Estimates, from a fitted model

For each compound: ML-estimated work function [eV]; ML-estimated thermal conductivity k [W/(cm K)]; ML-estimated Debye temperature [K]; ML-estimated polycrystalline bulk modulus [GPa]
S3ScTb (Pnma) 4.56, 0.0152, 329, 80
Ti0.67Hf0.33C 4.34, 0.339, 717, 240
TlBi0.6Sb0.4Te2 (R-3m) 4.74, 0.0077, 157, 35
Tb0.05Yb0.95Pd 3.03, 0.248, 180, 90
Ga2In 4.09, 0.56, 179, 54
Al6Ba 3.23, 0.248, 401, 57
HgK2Se2 3.96, 0.0087, 153, 20
BaFe1.79Co0.21As2 3.17, 0.0201, 298, 69
B4.0109Te0.2111Co 4.97, 0.256, 775, 210
La0.87Sr0.13B6 2.58, 0.75, 756, 170
Ge4Nb5 4.38, 0.097, 423, 180
S0.9958Te0.0042 5.08, 0.0186, 184, 9
Pd0.05Ag0.95 4.41, 3.16, 234, 110
LiFeAs0.2Sb0.8 3.39, 0.0339, 273, 53
La0.61Sr0.39MnO3 4.69, 0.097, 483, 150
CoFPPb 4.19, 0.058, 255, 80
CsB8 (P6222) 2.50, 0.330, 782, 130
CuGe 4.72, 0.53, 330, 100
C0.95N0.05 4.82, 0.83, 960, 120
Mg2Pm 3.30, 0.131, 268, 42
Sb2Se2.51S0.49 5.12, 0.0087, 180, 30
Cl12S2Sn (R-3) 5.64, 0.0091, 150, 9
AgP2PbSe6 (P-31c) 5.19, 0.0104, 164, 32
Sr0.4Y0.6B6 3.26, 0.354, 876, 180